Surrogate-model predictions

According to ML-r²SCAN+rVV10, hexagonal Zr(10-10)/cubic Ag2O(100) (remark: this method failed a lab check: work of separation) has a work of separation of 5.74 J/m². According to ML-r²SCAN+rVV10, Ni(111) on CaTiO3(100) (orthorhombic perovskite structure) (remark: this method failed a lab check: a work of adhesion's change between two substrates) has a work of separation of 1.25 J/m². At the ML-r²SCAN+rVV10 level, cubic GaSb(110)/orthorhombic SiSe2(010) shows a work of separation of 0.19 J/m². At the ML-r²SCAN+rVV10 level, cubic FeNi3(110)/orthorhombic CoGe2(110) shows a work of separation of 3.91 J/m². According to ML-r²SCAN+rVV10, Pnma Ni2Si(001) on Imma BaAg2(112) has a work of separation of 2.24 J/m². According to ML-r²SCAN+rVV10, cubic PdCu3(110)/cubic LuRh2(110) has a work of separation of 4.11 J/m². At the ML-r²SCAN+rVV10 level, the interface between Rh(001) and CoSi2(111) (remark: this method has passed no lab check, and failed one on pairs that react) shows a work of separation of 4.86 J/m². At the ML-r²SCAN+rVV10 level, hexagonal WN(10-10)/face-centered cubic Pt(110) shows a work of separation of 2.51 J/m².